Surrogate-model predictions

crystal  method  work of separation [J/m2]
Mn2Au (001)/Be (10-10)  estimated r2SCAN+rVV10  3.51
Pt2Si (112)/TbZn (110)  estimated r2SCAN+rVV10  3.25